{"compound": "melt-quenched amorphous Y–Al–Si–Ta–O (15.2 at.% Y, 11.5 at.% Al, 5.5 at.% Si, 4.8 at.% Ta and 63 at.% O)", "method": "ML-DFT-r2SCAN", "remark": "a learned potential made the glass", "energy of formation per atom [eV per atom]": -3.36}
{"compound": "CdTiO3", "space_group": "I4/m", "system": "Cd and Ti on each other's sites, charge: 0", "method": "ML-DFT-r2SCAN", "close anti-site pair energy [eV]": 2.03}
{"compound": "Mg2ZnSe2S", "space_group": "Cmc21", "method": "ML-DFT-r2SCAN", "ion-clamped dielectric constant (r²SCAN)": 4.59}
{"compound": "a-SiO2/(W,Ba)O_x/a-HfO2 (W:Ba = 75:25 in the interlayer)", "method": "ML-DFT-r2SCAN", "remark": "a learned potential made the glass; this method failed a lab check; the HfO2 is largely crystalline", "threshold voltage shift [V]": -0.631}
{"compound": "CuP3Se6", "space_group": "C2", "method": "ML-r²SCAN+D4", "shear modulus [GPa]": 13.7}
{"compound": "Ba2NiTe4O10Cl2", "space_group": "P-1", "method": "ML-r²SCAN+U", "estimated energy gap [eV]": 3.52}
{"compound": "CaCO3·H2O (010) surface", "space_group": "Cmcm", "system": "from the bulk band edges", "method": "ML-DFT-HSE06", "IP [eV]": 7.85}
{"compound": "lead hexathiohypodiphosphate", "space_group": "P21/c", "method": "ML-r²SCAN+rVV10", "isotropic average of the lattice thermal conductivity tensor at 300 K without isotopic disorder (phonon Boltzmann equation, r2SCAN meta-GGA) [W/m·K]": 0.57}
{"compound": "KScO2", "space_group": "R-3m", "system": "native O interstitial", "method": "ML-r²SCAN with HSE06 band edges", "remark": "further charges may be stable", "(-/0) thermodynamic transition level above the valence band edge [eV]": 3.19}
{"compound": "TcGe6W2", "space_group": "P31", "method": "ML-DFT-PBEsol", "bulk modulus B [GPa]": 176}
{"compound": "Sr2TiO3F2", "space_group": "P4/nmm", "system": "I on the O site, at the defect's most favorable μ limit", "method": "ML-r²SCAN with HSE06 band edges", "remark": "further charges may be stable", "formation energy (E_F = E_g/2) [eV]": 1.83}
{"compound": "monolayer Bi2Se3 on TaSe2", "method": "ML-r²SCAN+rVV10", "unrelaxed separation energy per unit area [J/m^2]": 0.26}
{"compound": "melt-quenched amorphous W–La–Hf–Si–O (10.4 at.% W, 9.1 at.% La, 6.3 at.% Hf, 5.7 at.% Si and 68.6 at.% O)", "method": "ML-r²SCAN+rVV10", "remark": "a learned potential made the glass", "ΔE_form [eV per atom]": -3.06}
{"compound": "ytterbium fluoride", "space_group": "P63/m", "method": "ML-HSE06+D3", "estimated energy gap [eV]": 6.77}
{"compound": "ScCo2CuGeC2", "space_group": "P-62m", "method": "ML-r²SCAN+rVV10", "estimated energy gap [eV]": 0.00}
{"compound": "Ti6AgBi (100) surface", "space_group": "Amm2", "method": "ML-DFT-r2SCAN", "γ_surf [J/m^2]": 1.47}
{"compound": "amorphous Cu74Zr26 oxide", "method": "ML-DFT-r2SCAN", "remark": "a learned potential made the glass", "static relative permittivity": 17.2}
{"compound": "Mg2Ge (111)/hexagonal GaN (0001)A interface, coincidence cell 2", "method": "ML-r²SCAN+rVV10", "remark": "this method failed a lab check", "work of interfacial separation [J/m^2]": 2.22}
{"compound": "RhB4", "space_group": "Pmmn", "method": "ML-r²SCAN, from the Fermi surface", "mean plasma energy ħω_p [eV]": 3.35}
{"compound": "silicon carbide", "space_group": "F-43m", "system": "B on the C site, at the defect's most favorable μ limit", "method": "ML-r²SCAN with HSE06 band edges", "remark": "further charges may be stable", "formation energy (E_F = E_g/2) [eV]": 1.82}
{"compound": "Na3YTa2O8 (110) surface", "space_group": "Cmc21", "method": "ML-DFT-r2SCAN", "γ_surf [J/m^2]": 0.97}
{"compound": "a-HfO2 covered by CuSc, interfacial oxygen 7 nm⁻²", "method": "ML-DFT-r2SCAN", "remark": "a learned potential made the glass", "unrelaxed interfacial separation energy per unit area [J/m^2]": 3.85}
{"compound": "Cr4In3Re2Si3", "space_group": "P63/mmc", "method": "ML-DFT-r2SCAN", "free-carrier plasma frequency [eV]": 1.72}
{"compound": "Co3AgRh4", "space_group": "Pmmm", "method": "ML-DFT-r2SCAN", "formation energy [eV per atom]": 0.10}